Properties predicted by machine learning for possibly hypothetical materials (not calculations).

With an ML model of a dielectric-dependent hybrid+SOC, we obtain for the junction between β-Al0.75Ga1.25O3 and β-Al1.25In0.5Ga0.25O3 on β-Al0.25Ga1.75O3(010) (remark: this method failed a lab check) an electron barrier from β-Al0.75Ga1.25O3 into β-Al1.25In0.5Ga0.25O3 of -0.43 eV.
With ML-DFT (r2SCAN), we obtain for Zn4GePtO8(0001) (space group P-31m) an ionisation energy of 5.92 eV.